Estimates for ideal, clean interfaces

Within ML-estimated r2SCAN+rVV10, ytterbium(100) covered by CoPt(001) is found to have a separation work of 3.51 J/m^2.

I-42d MgGeP2(110) on I-42d AgGaSe2(110) was studied in ML-estimated r2SCAN+rVV10, where its separation work equals 1.33 J/m^2.

yttrium tetraboride (110) covered by vanadium(100) was studied in ML-estimated r2SCAN+rVV10, where its separation work equals 4.79 J/m^2.

F-43m BeTe(100) on P212121 BaSiO3(001) was studied in ML-estimated r2SCAN+rVV10, where its separation work equals 1.33 J/m^2.